Machine-learning estimates, not calculations

We ran ML-r2SCAN+rVV10 on monoclinic Nb2Se (001) on a trigonal CaMg2As2 (10-11) substrate (remark: this method failed a lab check: work of separation) and found that its W_sep is 0.8 J/m^2.
When cubic YB12 (111) on a cubic Pd13Te3 (111) substrate is calculated with ML-r2SCAN+rVV10, the W_sep is 3.4 J/m^2.
We ran ML-r2SCAN+rVV10 on R3m GeTe(11-20) on Pnnm FeAs2(010) and found that its W_sep is 0.7 J/m^2.
When trigonal MgAl2C2 (0001) on a trigonal TiS2 (0001) substrate is calculated with ML-r2SCAN+rVV10, the W_sep is 1.4 J/m^2.
We ran ML-r2SCAN+rVV10 on Fe (110) bonded to Ta2C (0001) (remark: this method has passed no lab check, and failed one on pairs that react) and found that its W_sep is 5.5 J/m^2.
We ran ML-r2SCAN+rVV10 on tetragonal W2B (101) on a hexagonal HfB2 (11-20) substrate and found that its W_sep is 5.4 J/m^2.
When cubic TbMg (111) on a monoclinic NbTe2 (20-1) substrate is calculated with ML-r2SCAN+rVV10, the W_sep is 1.9 J/m^2.
When cubic Pt (110) on an orthorhombic Bi2Al4O9 (010) substrate is calculated with ML-r2SCAN+rVV10 (remark: this method failed a lab check: work of separation), the W_sep is 1.1 J/m^2.
When P42/mnm MgSb2O6(100) on I4/mmm Ba2ZnN2(001) is calculated with ML-r2SCAN+rVV10, the W_sep is 1.2 J/m^2.
When hexagonal ScTe (10-11) on a cubic Rh (111) substrate is calculated with ML-r2SCAN+rVV10, the W_sep is 3.6 J/m^2.
We ran ML-r2SCAN+rVV10 on orthorhombic SiS2 (010) on a rhombohedral NaN3 (01-12) substrate and found that its W_sep is 0.2 J/m^2.
We ran ML-r2SCAN+rVV10 on P4/mbm YB4(100) on Fm-3m Pt(100) and found that its W_sep is 4 J/m^2.